A fitted model's guesses for real and hypothetical materials (not first-principles results):

Compound, Space group, Theory, Bulk modulus [GPa]
Sc2Co9Si2Ge6Rh3, P-6m2, ML-r²SCAN, 189
SnSi2P4, P-42m, ML-r²SCAN, 64